1. Zr7PtC8 (P-4n2): ML-r²SCAN, quasi-harmonic to first order mean linear thermal expansion at 300 K by r2SCAN 6 10⁻⁶/K
2. Ba3Mg2Cd4Ga12 (Pm): ML-r2SCAN bulk modulus 50 GPa
3. Mg3 N4 Sr3 (R-3c, rhombohedral), temperature: 300: ML-r2SCAN mean lattice thermal conductivity with one isotope of each element at 300 K by the Boltzmann equation in r2SCAN 5 W/(m K)
4. Ta3Al2C (100)/KDyS2 (10-14) interface: ML-r²SCAN+rVV10 (remark: this method failed a lab check) work of separation 1.4 J/m²